Source of all values: a machine-learned model estimating the named method's output, not calculations or measurements. Some random noise has been added.

Modelling a pair of adjacent defects in germanium comprising interstitial B and one Bi atom in place of a host Ge atom with ML-estimated HSE06, one finds that the binding energy (energy released when two neutral defects form a neutral pair) is 0.3 eV.
Using ML-estimated HSE06, we find that the neutral-pair binding energy (positive when the pair is more stable than its separate neutral parts) for the 1NN complex of a single Cl interstitial with an interstitial Au atom in zinc-blende AlAs is 1.5 eV.
Modelling Al at a site normally held by Ge where LaCu2 meets Ge(110) (remark: an idealized interface) with ML-estimated r2SCAN, one finds that the bulk-to-interface transfer energy (dopant energy at the best interface site minus that in the semiconductor) is -0.8 eV.
The ML-estimated HSE06 functional places the interstitial trapping energy for a complex of one vacancy and three Ga on adjoining lattice sites in Si with S at an interstitial site attached (remark: all defects neutral) at about 5.6 eV.
Q: What is the ML-estimated HSE06 pairwise binding energy for Cr at an interstitial site in the first coordination shell of Be substituting for Zr in HfZrO4 (remark: all defects neutral)? A: 6.64 eV.
